According to ML-r²SCAN, Ca3Pd2Sn7 (Cmmm, orthorhombic) has a compression modulus of 60 GPa.
At the ML-r²SCAN level, non-crystalline 64.9ZnO–18.2In2O3–16.9Ga2O3 (mol%) (remark: a learned potential made the glass) shows a static k value of 13.5.
At the ML-r²SCAN level, Ho4O5 (P-1) (remark: 4f levels left out) shows an estimated VBM–CBM gap of 0.30 eV.
At the ML-r²SCAN level, LaSrCa2Au4 (Pmn21, orthorhombic) shows a Drude plasma frequency of 3.19 eV.
At the ML-r²SCAN level, non-crystalline W0.64Ca0.36O1.715N0.377 (remark: a learned potential made the glass) shows a static k value of 12.1.
According to ML-r²SCAN, double perovskite Cs2NaInF6 has a compression modulus of 41.4 GPa.
According to ML-r²SCAN, La5Zn8Si2SnGe3 (C2/m, monoclinic) has an estimated VBM–CBM gap of 0.00 eV.
At the ML-r²SCAN level, Ag9Au2Sb (001) (C2/m, monoclinic) shows an E_surf of 0.78 J/m².
At the ML-r²SCAN level, KCaAl2O5 (10-13) (P3m1, trigonal) shows an E_surf of 1.00 J/m².
According to ML-r²SCAN, Li2ZnTi3O8 (P63mc) has an estimated VBM–CBM gap of 2.95 eV.
According to ML-HSE, Ca3Be7SiB2N10 (Pc, monoclinic) has an estimated VBM–CBM gap of 4.11 eV.
At the ML-r2SCAN+rVV10 level, Cu3AlTe4 (P-43m, cubic) shows a modulus of rigidity of 13.3 GPa.
At the ML-DD-RSH-CAM level, H on O's site in CaSi(BO3)2 (R-3) (remark: further charges may be stable) shows a trap level E_t − E_v (+1/0) of 6.81 eV.
At the ML-HSE level, antisite H on the Pt sublattice (HPt) in CaPtH6 (P63mc, hexagonal) (remark: further charges may be stable) shows a trap level E_t − E_v (+1/0) of 2.62 eV.
At the ML-r2SCAN+rVV10 level, ordered MgSe0.5S0.5 (102) (I-42d, tetragonal) shows an E_surf of 0.70 J/m².
At the ML-r²SCAN level, ZnHf2SnO6 (Cmmm, orthorhombic) (calculated at 300 K) shows an isotopically pure lattice thermal conductivity of 3.23 W/mK.
At the ML-r²SCAN level, Na3BeAlS2O8 (001) (P21212, orthorhombic) (from the bulk band edges) shows an ionisation energy of 5.61 eV.
According to ML-r²SCAN, Sc2ZrS5 (Pnma, orthorhombic) has an electron effective mass of 1.13 m₀.
According to ML-r2SCAN+rVV10, non-crystalline 86Nb2O5–14Ta2O5 (mol%) (remark: a learned potential made the glass) has a mass density (ρ) of 4.53 g/cm^3.
According to ML-r²SCAN, La4CoN (C2/m, monoclinic) has a compression modulus of 30.4 GPa.
At the ML-r²SCAN level, TiPt8/H-terminated diamond(111) shows an interface energy E_int of 0.67 J/m².
At the ML-r2SCAN+rVV10 level, NbVTe4 (101) (P2/m, monoclinic) shows an E_vac − E_F of 5.05 eV.
According to ML-r²SCAN, the (201) surface of KGa(SO4)2 (C2/m) has an ionisation energy of 7.73 eV.
According to ML-r2SCAN+rVV10, the (103) surface of CuCrHfSe4 (Imma) has an E_surf of 0.74 J/m².
According to ML-r²SCAN, Mn4Ga11Ir2 (I4/mcm, tetragonal) has a modulus of rigidity of 52 GPa.
At the ML-r2SCAN+rVV10 level, Ho6GeAsSe2S2 (Amm2, orthorhombic) (remark: 4f levels left out) shows an estimated VBM–CBM gap of 0.00 eV.
At the ML-RPBE level, Ti6GaC (3-2-12) (R-3, rhombohedral) shows a RPBE-calculated sulfur adsorption energy ΔE_S* of -3.47 eV.
According to ML-r2SCAN+U, CaMn2O4 (P21/m, monoclinic) has a compression modulus of 119 GPa.
According to ML-DD-r2SCANH with spin-orbit coupling, Ra27S26 (Fm-3m, cubic) has an estimated VBM–CBM gap of 2.05 eV.
According to ML-r²SCAN, YGeF7 (P21/c) (remark: without LO-TO splitting) has a highest phonon wavenumber at q = 0 (without LO–TO splitting) of 685 cm⁻¹.
According to ML-r2SCAN with HSE06's shift, non-crystalline 30.7B2O3–45.8SiO2–23.5WO3 (mol%) (remark: a learned potential made the glass; this method failed a lab check) has an estimated Tauc bandgap E_g of 4.81 eV.
According to ML-r2SCAN+rVV10, non-crystalline 36.4Ga2O3–48.5SnO2–15.2In2O3 (mol%) (remark: a learned potential made the glass) has a mass density (ρ) of 6.13 g/cm^3.